Machine-learning estimates, not calculations

ML-r2SCAN+rVV10 run on Pmmn Cu3Al(100)/R-3c FeBO3(10-11) stack (remark: this method failed a lab check: work of separation) finished: work of separation (WoS) = 1.7 J m⁻²